Predictions of a model fitted to DFT for materials that may not exist (not calculations)

ML-HSE06 gives CoGe4Si3O12 in No. 173 a predicted band gap of 4.28 eV. ML-r²SCAN+rVV10 predicts that BCaAlOx glass (B:Ca:Al = 48:41:11) (remark: a learned potential made the glass) has a Young's modulus of 67 GPa. ML-r²SCAN+rVV10 gives amorphous Ir79Ge21 oxynitride with 35% N (remark: a learned potential made the glass) a Young's modulus of 108 GPa. ML-HSE06 on a learned potential's paths gives Rh vacancy diffusion in C4H12RhNSe5 in No. 9 (ion charge: 1, path: the easiest) a migration barrier of 1.30 eV.